{"formula": "AlC5N5SiZr8", "sg": "Immm, orthorhombic", "xc": "ML-r²SCAN", "solar absorptance αs (opaque) [%]": 53.2}